Machine-learning estimates for possibly hypothetical materials

## Al5Cu4La2 in Fmmm
ML-r2SCAN meta-GGA results
rigidity modulus: 54 GPa

## amorphous barium lanthanum silicon oxide (La/(Ba+La+Si) = 0.2, Si/(Ba+La+Si) = 0.1)
ML-r2SCAN with HSE06's shift results
remark: a learned potential made the glass; this method failed a lab check
estimated Tauc bandgap Eg: 4.1 eV

## K6OBr3 in R-3c, (01-12) surface
ML-r2SCAN meta-GGA results
E_surf: 0.2 J/m^2

## YSi3(111) surface in Pm-3m
ML-r2SCAN meta-GGA results
r²SCAN adsorption energy of O: -1.4 eV

## cubic CsF(100)/tetragonal PbTiO3(100) heterointerface
ML-r2SCAN+rVV10 with HSE06 band edges results
valence-band edge of the film above that of the substrate: -3.0 eV

## HfTiSbAs in P-3m1
ML-r2SCAN meta-GGA results
heat of formation: -0.9 eV atom⁻¹

## ordered Ca0.75Sr0.25MoO4 in P1
ML-r2SCAN meta-GGA results
static k value: 10

## PbSn3Hf2O11 in P42/mnm, V_O migration, ion charge: -2, path: the easiest
ML-HSE06 on a learned potential's paths results
migration barrier: 0.9 eV

## Sr12GeAs3O4 in R3
ML-r2SCAN meta-GGA results
rigidity modulus: 25 GPa

## Na2SnTe3 in Cc, (010) surface
ML-r2SCAN+rVV10 results
E_surf: 0.3 J/m^2

## LiAs in P21/c
ML-r2SCAN meta-GGA results
bulk elastic modulus: 34 GPa

## Y2O2Se in P-3m1, antisite selenium on the oxygen sublattice (Se_O)
ML-r2SCAN with HSE06 band edges results
remark: further charges may be stable
(0/+) donor level above the valence band: 0.2 eV

## CdTe(110)/Mo3P interface
ML-r2SCAN meta-GGA results
specific interfacial energy: 1.3 J/m^2

## BiK2IO6 in Fm-3m
ML-r2SCAN meta-GGA results
me*: 0.3 m₀

## Cr8CeBa4Te3O25 in Cc
ML-r2SCAN meta-GGA results
effective mass of holes: 39 m₀

## 1L-ZrS2/ZrSiS interface
ML-r2SCAN+rVV10 results
energy per unit area to separate the interface into unrelaxed slabs: 0.3 J/m^2

## tetragonal Ba2Nb5O9(001)/orthorhombic InS(100)
ML-r2SCAN+rVV10 with HSE06 band edges results
remark: this method failed a lab check
n-type SBH: 0.1 eV

## Ag12Pd in I4/mmm
ML-r2SCAN meta-GGA results
remark: without LO-TO splitting
maximum zone-center phonon frequency (no LO-TO splitting): 187 1/cm

## TiZr2K2Cs4F18 in P63mc
ML-r2SCAN meta-GGA results
static k value: 7

## CaMgAu4O8 in I-4, at 300 K
ML-r2SCAN meta-GGA results
isotopically pure lattice thermal conductivity: 6 W/mK

## HfAl2NiO6 in R3
ML-r2SCAN+U results
me*: 18 m₀

## Bi4Sb2S9 in C2/c, neutral sulfur vacancy (V_S), sulfur-rich environment
ML-r2SCAN+rVV10 results
defect formation enthalpy ΔHf: 1.5 eV

## Cu26Ni9Sr(0001) surface in R3
ML-RPBE results
energy of hydrogen adsorption with the revised Perdew–Burke–Ernzerhof (RPBE) functional: -0.4 eV

## ordered HgAl2Ge0.5Si0.5As4 in C2, antisite germanium on the mercury sublattice (Ge_Hg)
ML-HSE06 hybrid DFT results
remark: further charges may be stable
(0/+) donor level above the valence band: 1.0 eV

## Mo3Ga9Mn3ScZr2 in P-1
ML-r2SCAN meta-GGA results
bulk elastic modulus: 124 GPa

## 1L-WS2/Ag(110) interface
ML-r2SCAN+rVV10 results
energy per unit area to separate the interface into unrelaxed slabs: 0.7 J/m^2

## Ga2CaO4 in Pna21
ML-r2SCAN meta-GGA results
remark: without LO-TO splitting
maximum zone-center phonon frequency (no LO-TO splitting): 781 1/cm

## ordered U3CuSi3.5Ge3.5Ni(11-20) surface in P3m1
ML-r2SCAN meta-GGA results
r²SCAN adsorption energy of H: -0.5 eV

## ordered Sr7Mg7Zn0.5Cd0.5NiO16 in Pmmm, T = 300 K
ML-r2SCAN meta-GGA results
isotopically pure lattice thermal conductivity: 4 W/mK

## Amm2 BaTiO3(010) on P63/mmc TiSe(10-10)
ML-r2SCAN+rVV10 results
remark: this method failed a lab check
W_sep: 1.2 J/m^2

## junction between Cd0.3125Zn0.6875Se and Zn0.5625Mg0.4375Se0.75Te0.25 (substrate: Zn0.8125Cd0.1875Se0.5625Te0.4375(001))
ML-HSE06 + SOC results
remark: this method failed a lab check
conduction-band edge of the second layer above that of the first layer: 0.5 eV

## junction between Ga0.3125In0.6875As and Cd0.9375Hg0.0625S (substrate: InP(001))
ML-HSE06 + SOC results
remark: this method failed a lab check
conduction-band edge of the second layer above that of the first layer: 0.1 eV